Rough figures, taken from calculations and perturbed at random

formula  space group  system  theory  remark  result
h-boron nitride  No. 194  B–Al complex (B_{N}–Al_{B})  approximate HSE06 hybrid DFT  B_N(+1) may not be converged  binding energy (positive if they attract) (Al_B(0) + B_N(+1) → Al_B–B_N(+1)) 1.47 eV
zircon-type ZrSiO4  -  N–La complex (N_{O}–La_{Zr})  approximate HSE06 hybrid DFT  -  transition level above valence band (-1/-2) 3.06 eV
4H-silicon carbide  -  vacancy–Ge complex (Vac_{C}–Ge_{Si})  approximate HSE06 hybrid DFT  -  binding energy (positive if they attract) (Fermi level at mid-gap) 0.65 eV
gallium nitride  -  F–Li complex (F_{i}–Li_{Ga})  approximate HSE06 hybrid DFT  Li_Ga–F_i can rearrange into a lower defect; F_i can rearrange into a lower defect  binding energy (positive if they attract) (Fermi level at the conduction band's bottom) -0.19 eV
alpha-quartz germanium dioxide  No. 152  F–F complex (F_{O}–F_{O})  approximate HSE06 hybrid DFT  -  binding energy (positive if they attract) (F_O(-1) + F_O(-1) → F_O–F_O(-2)) -0.47 eV
aluminum nitride  -  Ga–B complex (Ga_{Al}–B_{Al})  approximate HSE06 hybrid DFT  -  binding energy (positive if they attract) (B_Al(0) + Ga_Al(0) → B_Al–Ga_Al(0)) 0.02 eV
silicon  -  O–Bi complex (O_{i}–Bi_{Si})  approximate HSE06 hybrid DFT  -  binding energy (positive if they attract) (between neutral defects) 0.07 eV
α-calcium fluoride  -  H–O complex (H_{i}–O_{F})  approximate HSE06 hybrid DFT  the host may rearrange around O_F(+2)  binding energy (positive if they attract) (Fermi level at the host's own trapped hole's level) -1.2 eV
alumina  No. 167  Al-vacancy-assisted migration of Al-site Ga, corundum, -3 charge state  approximate HSE06 hybrid DFT  -  migration barrier (in all three dimensions) 2.19 eV
MgO  Fm-3m  B on Mg's site next to N on O's site  approximate HSE06 hybrid DFT  -  binding energy (positive if they attract) (B_Mg(+1) + N_O(-1) → B_Mg–N_O(0)) 1.8 eV
zinc oxide  -  Mg–Ga complex (Mg_{Zn}–Ga_{Zn})  approximate HSE06 hybrid DFT  -  binding energy (positive if they attract) (Fermi level at the valence band's top) 0.16 eV
monoclinic ZrO2  P21/c  Ge on Zr's site next to N on O's site  approximate HSE06 hybrid DFT  -  binding energy (positive if they attract) (Ge_Zr(0) + N_O(+1) → Ge_Zr–N_O(+1)) 1.26 eV